Estimates, from a fitted model

Columns: ML-estimated stiffness coefficient C12 [GPa]; ML-estimated formation energy [eV/atom]
PbMg0.5Nb0.5O3: 84 -2.23
Sc3Ce2Br3N4: 58 -2.10
FeNdCa2PO3: 84 -2.64
I4/mmm Ho1.87Sr0.13CuO4: 131 -3.01
Al0.64B0.16Co6.32W0.88: 165 -0.09
Sc2Al2Ag2Se7: 37.2 -1.18
Cd2Ge7Te16: 17.7 -0.16
S2.808Mo0.117Ca0.081Mg0.069Al1.9Si3O12: 33.8 -2.45
Co2O0.04B0.96: 172 -0.25
V0.51W0.49: 177 -0.06
Pd0.95Ir0.05: 163 0.03
CeOGe5: 41.9 -0.80
I41/a AgReS4: 27.4 -0.30
ZrC0.705N0.235: 113 -1.32
LaMn1.35Ni3.65: 85 -0.26
Ge3W5: 185 0.03
LaSi4: 55 -0.36
Pb9IrFe6Ca4O30: 88 -1.66
Pd0.9Au0.1: 145 -0.03
cesium hexabromoselenate: 10.0 -1.08
cesium metaphosphate: 12.6 -2.58
Cd3NbMg6LiSe12: 33.5 -1.12
ZnH2: 19.6 0.04